Estimated by a model fitted to DFT

Formula  Functional  Remark  Result
Ti(0001) [P6_3/mmc] on an AgAlS2(101) [I-42d] substrate  ML-estimated r²SCAN+rVV10  this method failed a lab check: work of separation  work of separation (WoS) 2.57 J m⁻²
Fm-3m Fe3Al(111) on Cmcm CrB(010)  ML-estimated r²SCAN+rVV10  -  work of separation (WoS) 5.66 J m⁻²
ZrSi2(021) [Cmcm] on a ZrGe(010) [Pnma] substrate  ML-estimated r²SCAN+rVV10  -  work of separation (WoS) 2.49 J m⁻²
P-3m1 CaZn2As2(0001) on P-3m1 BaMg2Bi2(0001)  ML-estimated r²SCAN+rVV10  -  work of separation (WoS) 0.94 J m⁻²
Cu(111) [Fm-3m] on a ThNiSn(110) [F-43m] substrate  ML-estimated r²SCAN+rVV10  this method failed a lab check: work of separation  work of separation (WoS) 2.54 J m⁻²
MoO2(100) [P2_1/c] on a Ni2Ge(001) [Pnma] substrate  ML-estimated r²SCAN+rVV10  -  work of separation (WoS) 1.94 J m⁻²
AgScSe2(10-14) [P-3m1] on a TlInS2(10-10) [P6_3/mmc] substrate  ML-estimated r²SCAN+rVV10  -  work of separation (WoS) 0.98 J m⁻²
Ag(111) [Fm-3m] on a CaCO3(0001) [R-3c] substrate  ML-estimated r²SCAN+rVV10  this method failed a lab check: work of separation  work of separation (WoS) 0.47 J m⁻²
MoN(10-10) [P6_3mc] on a LaSeF(10-10) [P6_3/mmc] substrate  ML-estimated r²SCAN+rVV10  this method failed a lab check: work of separation  work of separation (WoS) 1.13 J m⁻²
Ti-terminated Ti3SiC2(0001) covered by Be(0001)  ML-estimated r²SCAN+rVV10  this method has passed no lab check, and failed one on pairs that react  interfacial cleavage energy 4.3 J m⁻²
P6/mmm YSi2(11-20) on R-3m PtTe(0001)  ML-estimated r²SCAN+rVV10  -  work of separation (WoS) 0.86 J m⁻²
Bi2GeO5(110) [Cmc2_1] on an AlInN2(010) [Pmc2_1] [wurtzite (10-10)] substrate  ML-estimated r²SCAN+rVV10  -  work of separation (WoS) 1.94 J m⁻²
Pm-3m KMgF3(100) on Pa-3 MgSe2(100)  ML-estimated r²SCAN+rVV10  -  work of separation (WoS) 0.47 J m⁻²
TaSi2(10-10) [P6_422] on a Co(111) [Fm-3m] substrate  ML-estimated r²SCAN+rVV10  -  work of separation (WoS) 4.07 J m⁻²
NiMnSb(111) [F-43m] on an Er2O2Se(0001) [P-3m1] substrate  ML-estimated r²SCAN+rVV10  this method failed a lab check: work of separation  work of separation (WoS) 1.91 J m⁻²
Pnnm CrB4(001) on P2/c ZnWO4(110)  ML-estimated r²SCAN+rVV10  this method failed a lab check: work of separation  work of separation (WoS) 1.92 J m⁻²